Estimates for ideal, clean interfaces

We ran ML-estimated r2SCAN+rVV10 on a CoSi(111)/TaB2(0001) junction and found that its work of separation is 5.13 J/m².
When a PrPt2(111)/Hf2Ge(112) junction is calculated with ML-estimated r2SCAN+rVV10, the work of separation is 3.94 J/m².
We ran ML-estimated r2SCAN+rVV10 on CuPd(110) on Al2SiO5(001) (andalusite structure) (remark: this method failed a lab check: a work of adhesion's change between two substrates) and found that its work of separation is 0.91 J/m².
When a LuMg(110)/Cu(111) junction is calculated with ML-estimated r2SCAN+rVV10, the work of separation is 3.04 J/m².
When a BiOCl(001)/CaGa2As2(10-14) junction is calculated with ML-estimated r2SCAN+rVV10, the work of separation is 0.46 J/m².
When a Pt3Si(11-1)/La4Ti3O12(01-12) junction is calculated with ML-estimated r2SCAN+rVV10 (remark: this method failed a lab check: work of separation), the work of separation is 1.9 J/m².
When Im-3m Na(100) on P63/mmc Hf2S(0001) is calculated with ML-estimated r2SCAN+rVV10, the work of separation is 1.52 J/m².
When Pb(111)/PdCoO2(01−11) is calculated with ML-estimated r2SCAN+rVV10 (remark: this method has passed no lab check, and failed one on pairs that react), the work of separation is 1.66 J/m².
We ran ML-estimated r2SCAN+rVV10 on a LuRh2(110)/Mo3Te4(01-12) junction and found that its work of separation is 1.87 J/m².
When a CuAu3(100)/YGe(001) junction is calculated with ML-estimated r2SCAN+rVV10, the work of separation is 2.64 J/m².
We ran ML-estimated r2SCAN+rVV10 on a TiO2(101) (I41/amd)/Ba2TiO4(10-1) junction and found that its work of separation is 1.37 J/m².
When a LaPt2(111)/NbRh3(111) junction is calculated with ML-estimated r2SCAN+rVV10, the work of separation is 3.69 J/m².
We ran ML-estimated r2SCAN+rVV10 on an YB6(110)/TaGe2(10-10) junction and found that its work of separation is 3.01 J/m².
When Pm-3m HfRu(111) on R-3m TlBiS2(0001) is calculated with ML-estimated r2SCAN+rVV10 (remark: this method failed a lab check: work of separation), the work of separation is 1.62 J/m².
We ran ML-estimated r2SCAN+rVV10 on P-6m2 TaN(10-11) on P63/mmc MnAs(10-10) and found that its work of separation is 2.55 J/m².
When P63/mmc AlTi4N3(0001) on P21/m Pt6Si5(001) is calculated with ML-estimated r2SCAN+rVV10, the work of separation is 4.76 J/m².